ML estimates for known or invented materials:

formula & symmetry & case & theory & ionization potential [eV] \\
\hline
ordered GaTe$_{0.75}$S$_{0.25}$ & P6$_3$mc, No. 186 & (0001) face & ML-r²SCAN+rVV10 & 5.25 \\
InSc$_3$O$_6$ & R-3, No. 148 & (41-50) face & ML-DFT (r2SCAN) & 5.70 \\